Estimates for ideal, clean interfaces

## P6<sub>3</sub>/mmc Tl(10-11) covered by Pm-3m MgPd(100)
estimated r²SCAN+rVV10 results
ideal work of separation: 2.16 J/m2

## P63/mmc Os(0001) on Cmcm FeAl6(111)
estimated r²SCAN+rVV10 results
ideal work of separation: 4.4 J/m2

## P2<sub>1</sub>/c Ca<sub>3</sub>WO<sub>6</sub>(001) covered by Pnnm PtGe<sub>2</sub>(010)
estimated r²SCAN+rVV10 results
remark: this method failed a lab check: work of separation
ideal work of separation: 1.37 J/m2

## P6<sub>3</sub>/mmc Os(0001) covered by P-62m Pt<sub>2</sub>Ge(10-11)
estimated r²SCAN+rVV10 results
ideal work of separation: 3.86 J/m2

## Pnma NiSi(011) on Fm-3m CdO(100)
estimated r²SCAN+rVV10 results
remark: this method failed a lab check: work of separation
ideal work of separation: 2.41 J/m2

## P4<sub>2</sub>/mnm SnO<sub>2</sub>(110) covered by P4/mmm CuAu(001)
estimated r²SCAN+rVV10 results
remark: this method failed a lab check: work of separation
ideal work of separation: 1.94 J/m2

## P-3m1 Ni2In3(10-10) on P63/mmc PtSb(10-10)
estimated r²SCAN+rVV10 results
ideal work of separation: 2.46 J/m2

## Pm-3m TmMg(100) on Pnnm PtGe2(010)
estimated r²SCAN+rVV10 results
ideal work of separation: 3.25 J/m2

## Fm-3m Co(111) on R-3 MgPSe3(0001)
estimated r²SCAN+rVV10 results
remark: this method failed a lab check: work of separation
ideal work of separation: 1.42 J/m2

## Immm Ti3B4(001) on P-62m SrP(10-10)
estimated r²SCAN+rVV10 results
remark: this method failed a lab check: work of separation
ideal work of separation: 1.63 J/m2

## R32 Ni3S2(10-11) on Fm-3m Au(100)
estimated r²SCAN+rVV10 results
ideal work of separation: 1.67 J/m2

## Fm-3m KBr(100) covered by Fm-3m Ca(111)
estimated r²SCAN+rVV10 results
remark: this method failed a lab check: work of separation
ideal work of separation: 0.21 J/m2

## F-43m InAs(110) covered by Cmce CoGe<sub>2</sub>(110)
estimated r²SCAN+rVV10 results
remark: this method failed a lab check: work of separation
ideal work of separation: 1.48 J/m2

## Pnma CaZrO<sub>3</sub>(001) covered by Pm-3m ZrRu(110)
estimated r²SCAN+rVV10 results
remark: this method failed a lab check: work of separation
ideal work of separation: 2.33 J/m2

## P-3m1 Li<sub>2</sub>CeP<sub>2</sub>(0001) covered by R-3m Ti<sub>5</sub>Al<sub>2</sub>C<sub>3</sub>(0001)
estimated r²SCAN+rVV10 results
remark: this method failed a lab check: work of separation
ideal work of separation: 2.35 J/m2

## P6<sub>3</sub>/mmc Ti(10-10) covered by Pm-3m FeNi<sub>3</sub>(110)
estimated r²SCAN+rVV10 results
ideal work of separation: 5.33 J/m2

## Fm-3m NiSi<sub>2</sub>(111) covered by Pnnm NiSb<sub>2</sub>(101)
estimated r²SCAN+rVV10 results
ideal work of separation: 1.53 J/m2

## P2<sub>1</sub>/c MoO<sub>2</sub>(10-1) covered by Pnnm CrB<sub>4</sub>(001)
estimated r²SCAN+rVV10 results
ideal work of separation: 2.9 J/m2

## Fm-3m NaI(100) covered by Fd-3m LaNi<sub>2</sub>(111)
estimated r²SCAN+rVV10 results
remark: this method failed a lab check: work of separation
ideal work of separation: 0.51 J/m2

## I4/mmm WSi<sub>2</sub>(001) covered by Pm-3m Pd<sub>3</sub>Sn(100)
estimated r²SCAN+rVV10 results
ideal work of separation: 4.24 J/m2

## Fm-3m RbF(100) covered by Fm-3m NaF(100)
estimated r²SCAN+rVV10 results
ideal work of separation: 0.25 J/m2

## Pmn2<sub>1</sub> Cu<sub>2</sub>CdSiS<sub>4</sub>(010) covered by Fm-3m TiN(100)
estimated r²SCAN+rVV10 results
remark: this method failed a lab check: work of separation
ideal work of separation: 0.73 J/m2

## Fm-3m Au(100) covered by Pnnm CuSe<sub>2</sub>(101)
estimated r²SCAN+rVV10 results
ideal work of separation: 1.25 J/m2

## F-43m CdSe(110) covered by I4/mmm TiH<sub>2</sub>(112)
estimated r²SCAN+rVV10 results
remark: this method failed a lab check: work of separation
ideal work of separation: 1.17 J/m2

## R-3m Sr<sub>2</sub>NI(10-11) covered by Pnma NiSi(011)
estimated r²SCAN+rVV10 results
remark: this method failed a lab check: work of separation
ideal work of separation: 0.77 J/m2

## I-4 Ti<sub>3</sub>Ge(101) covered by Pm-3m Pd<sub>3</sub>Sn(111)
estimated r²SCAN+rVV10 results
ideal work of separation: 3.42 J/m2

## I4/mmm MoSi<sub>2</sub>(001) covered by P4<sub>1</sub>32 Nb<sub>3</sub>Al<sub>2</sub>C(100)
estimated r²SCAN+rVV10 results
ideal work of separation: 3.62 J/m2

## P21/m TiS3(001) on Pm-3m SrZrO3(110)
estimated r²SCAN+rVV10 results
ideal work of separation: 0.5 J/m2

## P-3m1 Mg<sub>3</sub>Nb<sub>6</sub>O<sub>11</sub>(0001) covered by Fm-3m AcH<sub>2</sub>(110)
estimated r²SCAN+rVV10 results
remark: this method failed a lab check: work of separation
ideal work of separation: 1.76 J/m2

## Sc(0001) in contact with rhenium trioxide-type ReO<sub>3</sub>(110)
estimated r²SCAN+rVV10 results
remark: this method has passed no lab check, and failed one on pairs that react
ideal work of separation: 4.08 J/m2

## P-3m1 Sb<sub>2</sub>Te(0001) covered by Cmcm ZrSi<sub>2</sub>(021)
estimated r²SCAN+rVV10 results
ideal work of separation: 0.87 J/m2

## Pm-3m FeCo(110) on I-42d CuInSe2(110)
estimated r²SCAN+rVV10 results
remark: this method failed a lab check: work of separation
ideal work of separation: 1.88 J/m2